Estimated by a model fitted to DFT

wurtzite GaN, single W atom replacing Ga paired with one O atom in place of a host N atom at nearest-neighbour distance; ML-estimated HSE06; binding energy (positive if they attract) (Fermi level at the valence band's top): -2.09 eV
zinc-blende SiC, N on C's site next to interstitial Li; estimated HSE06; binding energy of the +2 complex: -0.56 eV
baddeleyite (ZrO2), nearest-neighbour pair of the Co interstitial and the Fe_i defect; ML-predicted HSE06 (remark: shallow levels aren't counted); position of the 0/-1 level above the VBM: 4.71 eV
monoclinic HfO2, N on interstitial sites [+1]; ML-estimated HSE06; migration barrier: 2.54 eV
ZrSiO4, Hf(i) with charge +4, zircon-type; ML-predicted HSE06; diffusion barrier: 1.18 eV
β-Ga2O3, Sc atom occupying a Ga site next to a Li interstitial; estimated HSE06; equilibrium binding energy at the conduction band's bottom: 0.06 eV
zinc-blende GaAs, nearest-neighbor pair of C on the As site and substitutional Br on the As sublattice; estimated HSE06; complex binding energy for total charge -1: 0.24 eV
alpha-quartz SiO2, 1NN complex of a single As atom replacing Si with substitutional Sr on the Si site; ML-predicted HSE06; binding energy (positive if they attract) (Fermi level at mid-gap): 2.54 eV
hexagonal BN, complex of the N monovacancy and an interstitial F atom at nearest-neighbour separation; ML-predicted HSE06; equilibrium binding energy at mid-gap: 3.56 eV
alpha-Al2O3 (space group R-3c), complex of a Li_Al substitution and a Ni interstitial; estimated HSE06; binding energy in the neutral charge state: 7.27 eV
cubic BAs, F_As substitution next to a Li interstitial; estimated HSE06; stabilization energy of the pair in F_As(-1) + Li_i(+1) → F_As–Li_i(0): 1.5 eV
zinc-blende GaP, N atom at an interstitial site, q = +1; ML-predicted r2SCAN; hopping barrier for long-range diffusion: 1.43 eV
Hf0.5Zr0.5O2 in hafnia's polar orthorhombic form, with Hf and Zr in alternate (001) planes, Ti_Zr substitutional defect in the first coordination shell of one Sc atom in place of a host Zr atom; ML-HSE06; energy released by the reaction Sc_Zr(-1) + Ti_Zr(-2) → Sc_Zr–Ti_Zr(-3): -0.27 eV
InP, +3 state of Lu_int, zinc-blende; estimated r2SCAN; long-range migration barrier: 1.57 eV
fluorite CeO2, nearest-neighbour configuration of Ga on the O sublattice and In substituting for Ce; estimated HSE06 (remark: shallow levels aren't counted); depth of the -1/-2 level below the CBM: 0.7 eV
β-Si3N4, Ag-on-Si substitution next to Ge on the Si sublattice; surrogate HSE06 (remark: shallow levels aren't counted); thermodynamic charge transition level (0/-1) from the valence band: 0.98 eV
orthorhombic Si2N2O, O on the N site next to Y substituting for Si; estimated HSE06; binding energy with pair and constituents neutral: 5.59 eV
tungstenite (WS2) (space group P63/mmc), nearest-neighbour pair of one N atom in place of a host S atom and Mn substituting for W; surrogate HSE06; binding energy, neutral complex from neutral partners: 0.76 eV
tetragonal GeO2, nearest-neighbor pair of substitutional Ga on the Ge sublattice and B on the Ge site; ML-HSE06; charge-conserving binding energy for B_Ge(0) + Ga_Ge(-1) → B_Ge–Ga_Ge(-1): 0.27 eV
fluorite CaF2, N_F-Co_i complex; ML-HSE06 (remark: shallow levels aren't counted); charge transition level (+3/+2) below the conduction band minimum: 7.83 eV
crystalline InGaZnO4, with Ga and Zn ordered in rows, Lu on Ga's site next to Y on In's site; surrogate HSE06 (remark: shallow levels aren't counted); ε(+1/0) referenced to the valence band edge: 0.13 eV
HfSiO4, As interstitial in the +1 charge state, zircon-type; ML-estimated r2SCAN; migration barrier: 0.79 eV
GaSb (space group F-43m), -2 state of O in interstitial configuration, zinc-blende; ML-estimated r2SCAN; long-range migration barrier: 1.69 eV
diamond cubic Si (space group Fd-3m), first-neighbour pair formed by Li at an interstitial site and Te at a site normally held by Si; ML-predicted HSE06; binding energy (attraction positive) for Te_Si(+2) + Li_i(+1) → Te_Si–Li_i(+3): -0.74 eV
LaAlO3 (space group R-3c), migration of interstitial Se, rhombohedral, charge -2; ML-predicted r2SCAN; rate-limiting migration barrier: 1.34 eV
cubic Sc2O3 (space group Ia-3), complex of an Al_Sc substitution and a scandium vacancy; ML-estimated HSE06; binding energy (positive if they attract) (Al_Sc(0) + v_Sc(0) → Al_Sc–v_Sc(0)): 0.61 eV
B4 ZnO, 1NN complex of N at a site normally held by O with one F atom in an interstitial position; ML-HSE06 (remark: shallow levels aren't counted); transition level above valence band (+2/+1): 0.79 eV
InGaAs2 (space group P-4m2), Ti on interstitial sites [+1], ordered zinc-blende; ML-estimated r2SCAN; diffusion barrier: 1.19 eV
wurtzite AlN (space group P63mc), nearest-neighbour configuration of O occupying one N site and an interstitial Li atom; ML-predicted HSE06 (remark: shallow levels aren't counted); ε(+2/0) referenced to the valence band edge: 4.1 eV
Y2O3, N atom at an interstitial site carrying total charge +3, bixbyite; surrogate r2SCAN; migration enthalpy: 0.9 eV